Predictions of a model fitted to DFT (not calculations).

[ML-r2SCAN+rVV10] dicalcium nitride/palladium diselenide monolayer contact: unrelaxed work of separation = 2.68 J/m²
[ML-HSE06] Ga2GeO5 (space group Pnma): electronic permittivity = 3.39
[ML-r2SCAN] non-crystalline Si0.494C0.306N0.2:H (15 at.% H, density 2.764 g/cm³) (remark: a learned potential made the glass): static dielectric constant = 9.7
[ML-r2SCAN] Zr5Pb3/CdZnTe2(001) stack: interface energy = -0.04 J/m²
[ML-r2SCAN] Zr4Hf4Ca2Sb4As3 (space group P63mc): shear modulus = 55 GPa
[ML-r2SCAN] Cu2Ca (space group Fd-3m): resistivity at 300 K = 9.7 μΩ cm
[ML-r2SCAN] TlOsP2O8 (space group P-3): estimated band gap = 1.24 eV
[ML-r2SCAN] Ti6Li2O13 (space group C2/m), (010) facet, from the bulk band edges: ionization potential = 7.24 eV
[ML-r2SCAN] amorphous Hf89B11 (remark: a learned potential made the glass; the modulus is about 15% above a fully relaxed glass's): Young's modulus = 97 GPa
[ML-r2SCAN+rVV10 with HSE06 band edges] titanium nitride (110)/tin selenide monolayer contact (remark: this method failed a lab check): electron barrier = 0.80 eV
[ML-HSE06+SOC] interface of Ga0.9375In0.0625As with zinc selenide grown on In0.75Al0.25As(001) (remark: this method failed a lab check): hole barrier from the first layer into the second = 0.82 eV
[ML-r2SCAN] TiZn2/gallium nitride (10-10) stack: interface energy = 0.44 J/m²
[ML-r2SCAN+rVV10 with HSE06 band edges] hexagonal sodium arsenide (0001)/trigonal lanthanum oxide (0001) heterojunction: valence offset (film less substrate) = 2.82 eV
[ML-r2SCAN] Al2CuNb (space group P4/mmm): shear modulus = 95 GPa
[ML-r2SCAN] Ba2HgO2Cl2 (space group C2/m): static dielectric constant = 9.5
[ML-r2SCAN] AgZn6Al2Y2Ca (space group P-43m): plasma frequency = 3.84 eV